Properties predicted by machine learning (not simulated directly).

[ML-r²SCAN+rVV10] LaSe2Br2 (P-1): effective mass (holes) = 3.11 mₑ
[ML-r²SCAN+U] Mn2Ga10Ni5Pd3O30 (P63/mcm): effective mass (holes) = 6.8 mₑ
[ML-DFT-r2SCAN] GaIr(PO4)2 (C2): effective mass (holes) = 4.9 mₑ
[ML-r²SCAN+U+rVV10] K8Mn3Cl14 (P4/mnc): effective mass (holes) = 12.2 mₑ
[ML-DFT-r2SCAN] K2Na4Ge2O7 (P21): effective mass (holes) = 15.5 mₑ
[ML-DFT-r2SCAN] K7Ni4ClF24 (P21/c): effective mass (holes) = 29.4 mₑ
[ML-r²SCAN+rVV10] ordered BaZr0.25Ti0.75B2O6 (C2/m): effective mass (holes) = 3.9 mₑ
[ML-r²SCAN+rVV10] AuPuBr6 (C2/m): effective mass (holes) = 2.02 mₑ
[ML-DFT-r2SCAN] Ce4PuO10 (I4/mmm): effective mass (holes) = 3.7 mₑ
[ML-DFT-r2SCAN] PbSi3C4 (P-43m): effective mass (holes) = 0.75 mₑ
[ML-r²SCAN+rVV10] Si24H28Bi4O14 (P1): effective mass (holes) = 1.52 mₑ
[ML-DFT-r2SCAN] ordered Cs1.5Na0.5SeO3 (P-3m1): effective mass (holes) = 6.4 mₑ
[ML-DFT-r2SCAN] Ag2Zn3F8 (C2/m): effective mass (holes) = 7.3 mₑ
[ML-DFT-r2SCAN] Rb2PtH6 (Fm-3m): effective mass (holes) = 6.0 mₑ
[ML-r²SCAN+rVV10] CsBiZn2Cl8 (R-3): effective mass (holes) = 6.7 mₑ
[ML-r²SCAN+rVV10] PbCdS2 (Fd-3m): effective mass (holes) = 0.50 mₑ
[an ML model of a calculation of effective masses (r²SCAN on HSE06's structure, without spin-orbit coupling)] TiP2Se7 (P212121): ⟨mh*⟩ = 1.99 mₑ
[an ML model of a calculation of effective masses (r²SCAN on HSE06's structure, without spin-orbit coupling)] LiSi2N3 (Imm2): ⟨mh*⟩ = 1.45 mₑ
[ML-r²SCAN+rVV10] PtS2Cl6 (P-1): effective mass (holes) = 2.93 mₑ
[ML-r²SCAN+U] Sr2TaPO6 (I4/m): effective mass (holes) = 0.83 mₑ
[ML-r²SCAN+U] CrVF7 (C2): effective mass (holes) = 13.6 mₑ
[ML-DFT-r2SCAN] NaGaMo2O8 (P-3m1): effective mass (holes) = 2.91 mₑ
[ML-r²SCAN+rVV10] BaSrZnAs2 (Cmc21): effective mass (holes) = 0.44 mₑ
[ML-DFT-r2SCAN] ZrTiNb2O6N2 (P-1): effective mass (holes) = 2.31 mₑ
[ML-DFT-r2SCAN] PbFCl-type NdSeF: effective mass (holes) = 0.63 mₑ
[ML-r²SCAN+rVV10] CaGeCl4 (Cmcm): effective mass (holes) = 1.25 mₑ
[ML-DFT-r2SCAN] Ca2Gd8Hf8Sc4O35 (Pnma): effective mass (holes) = 9.2 mₑ
[ML-DFT-r2SCAN] NaAg3As4O12 (I4): effective mass (holes) = 6.5 mₑ
[ML-r²SCAN+rVV10] ordered LiBaSb0.5As0.5 (P-6m2): effective mass (holes) = 0.43 mₑ
[ML-r²SCAN+rVV10] BaMnSn2Se4 (Cmcm): effective mass (holes) = 0.42 mₑ
[ML-r²SCAN+U+rVV10] LiZnI3 (P-62m): effective mass (holes) = 1.52 mₑ
[ML-DFT-r2SCAN] RbSrB2PO7 (Pnma): effective mass (holes) = 6.9 mₑ